{"compound": "Er8Ru5Cu3", "space_group": "Pm-3m", "system": "neutral Ru vacancy, Ru-rich", "method": "ML-r²SCAN", "defect formation energy [eV]": 0.78}
{"compound": "Ca₆Y₄Al₂Ga₃Hg₅", "space_group": "Cmmm, orthorhombic", "system": "neutral missing calcium atom, Ca-rich chemical potentials", "method": "ML-r²SCAN", "defect formation energy [eV]": 1.69}
{"compound": "Sc₂ZnN", "space_group": "Cmcm, orthorhombic", "system": "neutral missing zinc atom, Zn-rich chemical potentials", "method": "ML-r²SCAN", "defect formation energy [eV]": 1.63}
{"compound": "AgInS₂", "space_group": "Pna2₁, orthorhombic", "system": "neutral missing indium atom, In-rich chemical potentials", "method": "ML-r²SCAN", "defect formation energy [eV]": 4.57}
{"compound": "Zr₃Ga₃In₂Sb", "space_group": "Imm2, orthorhombic", "system": "neutral missing indium atom, In-rich chemical potentials", "method": "ML-r²SCAN", "defect formation energy [eV]": 1.07}
{"compound": "Ag₂CdGeTe₂Se₂", "space_group": "C2, monoclinic", "system": "neutral missing silver atom, Ag-rich chemical potentials", "method": "ML-r2SCAN+rVV10", "defect formation energy [eV]": 0.28}
{"compound": "Cu2ZnSnS4", "space_group": "I-4", "system": "neutral S vacancy, S-rich", "method": "ML-r²SCAN", "defect formation energy [eV]": 1.95}
{"compound": "Ca4SiI4", "space_group": "C2/m", "system": "neutral I vacancy, I-rich", "method": "ML-r2SCAN+rVV10", "defect formation energy [eV]": 3.60}